Surrogate-model predictions (not first-principles results):

Ti₃Zn₂C₄ (R-3m, No. 166) was studied in ML-r²SCAN, where its intrinsic resistivity at 300 K equals 28.3 μΩ cm.
PtGa2V2Te7 (R3m) was studied in ML-r²SCAN, where its electronic contribution to the dielectric constant equals 14.7.
RaSO₄ (P-1, No. 2) was studied in ML-r2SCAN+rVV10 (remark: without LO-TO splitting), where its highest-frequency Γ mode without LO–TO splitting equals 1180 cm-1.
Within ML-r²SCAN, Ca₁₂Bi₇Ge₁₂SbO₄₈ (R-3, No. 148) is found to have an estimated energy band gap of 2.73 eV.
Within ML-r2SCAN+rVV10, melt-quenched amorphous Se-Ge-Sb-Si (17 at.% Ge, 16 at.% Sb and 13 at.% Si, balance Se) (remark: a learned potential made the glass) is found to have a ρ of 4.40 g/cm³.
Within ML-r²SCAN, the YScPd₂Ga₂ (10-11) surface (P-3m1, No. 164) is found to have a γ_surf of 1.31 J m⁻².
BaPa₂S₆ (P-31m, No. 162) (temperature: 300) was studied in ML-r2SCAN+rVV10, where its mean κ_lat at 300 K with no phonon–isotope scattering (r2SCAN phonon BTE) equals 2.26 W/(m K).
Within ML-r2SCAN+rVV10, Y₆FeCuTe₅Se₅ (P2₁/c, No. 14) is found to have a mean κ_lat at 300 K with no phonon–isotope scattering (r2SCAN phonon BTE) of 1.05 W/(m K).